amorphous Fe75Ta25 oxide; ML-r2SCAN+rVV10 (remark: a learned potential made the glass); formation energy per atom (E_form) -2.4 eV per atom
PaSb2 in P4/nmm; ML-r2SCAN+rVV10; heat of formation -0.6 eV per atom